# Estimates from a network trained on simulations

Calculations on amorphous As75Al25 oxynitride with 28% N with ML-r²SCAN (remark: a learned potential made the glass) yield a per-atom formation energy of -1.69 eV/atom. With ML-r²SCAN, we obtain for the hexagonal Sr₈CaY₂Mg₂Sc₂ (112̄0) surface in P6₃mc a surface energy of 0.53 J m⁻². Calculations on non-crystalline gallium-silicon-tellurium-selenium (6 at.% Ga, 10 at.% Si, 29 at.% Te and 55 at.% Se) with ML-r2SCAN+D3 (remark: a learned potential made the glass) yield a predicted bandgap energy with band tails omitted of 1.25 eV. Calculations on a neutral Se vacancy defect in monoclinic NaBaCa₂GaSbAsSe₂ in P2₁/c (Se-rich growth conditions) with ML-r2SCAN+rVV10 yield a defect formation enthalpy ΔHf of 5.16 eV. With ML-r2SCAN+rVV10, we obtain for non-crystalline Te₁₃.₇Si₁₁.₂Al₁₀.₂O₆₅ (remark: a learned potential made the glass) a Young's modulus of elasticity of 59 GPa. Calculations on a Cl interstitial defect in monoclinic KScHf₃CN₄ in Pm with an ML model of the study of a defect (r2SCAN, against HSE06's band edges) (remark: further charges may be stable) yield an E_form (mid-gap Fermi level, growth conditions favoring the defect) of 5.38 eV. Calculations on Fe₃Sn deposited on amorphous HfO₂, interfacial oxygen 7 nm⁻² with ML-r²SCAN (remark: a learned potential made the glass; this method failed a lab check) yield an effective gate work function φm,eff of 4.93 eV. Calculations on orthorhombic Na₂NbNiS₄ in Fddd with ML-r2SCAN+rVV10 yield a formation energy per atom of -1.09 eV/atom. With ML-r2SCAN+rVV10, we obtain for monoclinic PtS₄ in P2₁/c a shear elastic modulus of 17.5 GPa. With ML-r²SCAN, we obtain for Ni₃W deposited on amorphous HfO₂ (remark: a learned potential made the glass; this method failed a lab check) an effective gate work function φm,eff of 4.22 eV. Calculations on monoclinic Ca₂SnGeBi₂Te₂P₂ in P2₁/m with ML-HSE06 yield a predicted band-gap energy of 0.15 eV. Calculations on Cl substituting for Ba in rhombohedral Ba₂Mg(BO₃)₂ in R3̄m with ML-r2SCAN with HSE06 band edges (remark: further charges may be stable) yield an acceptor ionization energy (−1/0) of 1.64 eV. Calculations on monoclinic Ho₅Nb₆ in C2/m with ML-r2SCAN+rVV10 yield a formation energy per atom of 0.12 eV/atom. With ML-r²SCAN, we obtain for BaF3Sn2 in C2/m an unscreened plasma frequency of 2.74 eV. With ML-HSE06, we obtain for orthorhombic Rb₄PbO₃ in Pbca an electronic contribution to the dielectric constant of 3.21. Calculations on Li and Ti on each other's sites in LiTiN2 in P4/mmm (charge: 0) with ML-r²SCAN yield a close anti-site pair energy of 0.52 eV. Calculations on non-crystalline germanium-antimony-tellurium (19 at.% Ge, 20 at.% Sb and 61 at.% Te) with ML-r2SCAN+D3 (remark: a learned potential made the glass) yield a per-atom formation energy of 0.02 eV/atom. With ML-PBEsol, we obtain for ZrN in Fm-3m a bulk resistivity at room temperature of 11.1 uOhm cm. With ML-r²SCAN, we obtain for a neutral Se vacancy defect in monoclinic CaSeO₄ in P2₁/c (Se-rich growth conditions) a defect formation enthalpy ΔHf of 6.22 eV. With ML-r2SCAN+rVV10, we obtain for a monoclinic MoO₂(101̄)/cubic GaN(110) junction (remark: this method failed a lab check) a work per unit area to separate the interface into two free surfaces of 1.55 J m⁻². Calculations on tetragonal InGaTe in I4₁md with ML-r2SCAN+D4 yield an incompressibility of 37.6 GPa. With ML-HSE06, we obtain for monoclinic Ca₃SbN in C2/m an electronic contribution to the dielectric constant of 7.98. Calculations on the tetragonal Ni₅GeSb (113) surface in P4/mmm with ML-r²SCAN yield a surface energy of 1.45 J m⁻². Calculations on Fe at infinite dilution in hexagonal Sm in P6₃/mmc with ML-r²SCAN yield an E_sol relative to the pure solute element of 1.27 eV.